Estimates for ideal, clean interfaces

According to surrogate r²SCAN+rVV10, Pt3Sn(111) on B-ended Ta2B(001) (CuAl2 structure) (remark: this method has passed no lab check, and failed one on pairs that react) has a work of separation of 3.64 J/m².
According to surrogate r²SCAN+rVV10, TmIn$_3$(110) grown on niobium tetratelluride (100) has a work of separation of 1.28 J/m².
According to surrogate r²SCAN+rVV10, HoRh(110) grown on iron(100) has a work of separation of 3.35 J/m².
According to surrogate r²SCAN+rVV10, aluminum(111) grown on AuSn$_4$(001) has a work of separation of 1.09 J/m².